Estimates, from a fitted model

compound | ML-estimated Young's modulus [GPa]
OsTa3 [Pm-3n] = 318
BaCo2 = 42.9
B2Fe2Ni = 282
Sn6GeO8 = 56
Ti0.65Ta0.11V0.192Cu0.048C [Fm-3m] = 445
Nb2SnN = 195
SrGd2In2O7 = 167
YC0.9801Hf0.0099 = 156
Ta0.3Fe0.7 = 277
SiAg3 = 100
ErGa2Ir2 = 117
MgGeLi2 [Pna21] = 79
ordered Al0.5In0.5TlTe2 [I4/mcm] = 34.3
Ni0.6Cu0.4 = 186
YPd2 = 133
Pd3Sb4 = 93
Ca0.77La0.23B6 [Pm-3m] = 259
Nb0.65Hf0.11V0.2256N0.0144C = 470
Ti0.5V0.5C = 481
Ho2S0.6O2.4 = 183
Ni0.53Rh0.47 = 266
Ti0.32V0.68B2 [P6/mmm] = 582
DyRh2CP = 205
Fe2.9V0.1As = 140